We used a machine-learned model to estimate what the named method would give for every value below; these are not calculations or measurements. Some random noise has been added.

System: SrMoO4(001) (scheelite structure) covered first with a sheet density of 6.0e14 C atoms per cm² and then with Ni(111) (remark: not checked against measurements); functional: ML-predicted r2SCAN; relaxed interfacial work of separation: about 0.7 J/m².
With exchange and correlation described by ML-predicted r2SCAN+rVV10, the work of adhesion (energy per area to part the interface into relaxed surfaces, leaving the impurity where the energy is lower) for Tl(0001) in contact with B-ended TaB2(0001) (aluminium diboride structure) across an interface containing F at 1.43 monolayer coverage (remark: this method has passed no lab check, and failed one on pairs that react) is 0.4 J/m².
Q: What is the ML-predicted r2SCAN segregation energy per atom (most stable interface position minus a position inside the semiconductor) for O at an interstitial site at the interface of Si(111) with an overlayer of YSb (remark: an idealized interface)? A: -1.2 eV.
ML-predicted r2SCAN puts the work of adhesion (energy per area to part the interface into relaxed surfaces, leaving the impurity where the energy is lower) for B-type pentoxide-type Ta2O5(111) coated with Ir(111), with 1.0e15 atoms/cm² of N at the boundary (remark: not checked against measurements) at 0.5 J/m2.
The interfacial work of separation for CuAu(101)/Zr-ended ZrB2(0001) (aluminium diboride structure) with 6.4e14 atoms/cm² of S between film and substrate (remark: not checked against measurements), according to ML-predicted r2SCAN, is 0.8 J/m².
Going by ML-predicted r2SCAN, the relaxed work of separation (impurity left on the energetically preferred surface) for the interface between Sn(100) and zircon-type ZrSiO4(100) containing O at an areal density of 5.1 nm^-2 (remark: not checked against measurements) should be 1.3 J/m2.
The short answer is that the ML-predicted HSE06 neutral-pair binding energy for the 1NN complex of an interstitial Li atom with Bi on the Si sublattice in SiGe, ordered as zinc blende (the real alloy is random) is 0.1 eV.
Q: What is the ML-predicted r2SCAN+rVV10 separation energy per unit area (after relaxation, impurity kept on the side that minimizes the energy) for the Pt(001)/lithium niobate-type LiTaO3(10-10) stack with 0.76 ML of Cl between the layers (remark: this method failed a lab check: a work of adhesion's change between two substrates)? A: 0.5 J/m2.
The table lists the ML-predicted HSE06 binding energy (energy released when two neutral defects form a neutral pair) for the nearest-neighbour pair of a single P atom replacing Cd and Mo at an interstitial site in CdTe as about 2.71 eV.
Applied to Au(111) bonded to MoN-ended δ-MoN-type MoN(11-20) with O at an areal density of 8.1 nm^-2 in between (remark: not checked against measurements), ML-predicted r2SCAN gives the work of separation (relaxed separated slabs minus the joined interface, per unit area, with the impurity on its preferred side) as 0.0 J/m².
Entry for the W(110)/S-ended Ti2SC(0001) (211 MAX structure) interface with 1.4e15 atoms/cm² of F (remark: not checked against measurements): ML-predicted r2SCAN relaxed separation work (lower of the values for leaving the impurity on the film or on the substrate) = about 0.1 J/m².
System: Si at a site normally held by Ga with the Al interstitial as its nearest neighbour in wurtzite GaN; functional: ML-predicted HSE06; pair binding energy (neutral charge states, negative if unbound): 0.1 eV.
With the ML-predicted HSE06 functional, the pair binding energy (energy of the isolated neutral defects minus that of the neutral pair) for an interstitial Ag atom paired with an interstitial Ru atom at nearest-neighbour distance in SiGe (F-43m) works out to 0.5 eV.
The incremental interstitial binding energy obtained with ML-predicted HSE06 for the Pd_i defect attached to a dopant-vacancy complex of composition TeV in Si (remark: all defects neutral) is about 3.7 eV.
For a substitutional As atom at the buried interface of amorphous Hf0.6Mg0.4O1.6-covered Si(001) (remark: an idealized interface; a learned potential made the glass), the ML-predicted r2SCAN segregation energy (negative when the best interface site is more stable than a site inside the semiconductor) is -1.05 eV.
With ML-predicted r2SCAN+rVV10, the interfacial work of separation (both surfaces relaxed, impurity retained by the one that binds it more strongly) for Ta-ended CuAl2-type Ta2B(001) covered first with F at a coverage of 0.11 ML and then with Nb(110) (remark: this method has passed no lab check, and failed one on pairs that react) is 4.12 J/m2.
The ML-predicted HSE06 data give the neutral-pair binding energy for a substitutional S atom as a nearest neighbour of Co on a host lattice site in silicon as 2.17 eV.
The interface segregation energy (lowest-energy interface site minus semiconductor bulk site) obtained with ML-predicted r2SCAN for the NiP (relaxed from COD 1537574)/Si(110) heterointerface hosting substitutional Se on the Si site (remark: an idealized interface) is about -2.1 eV.
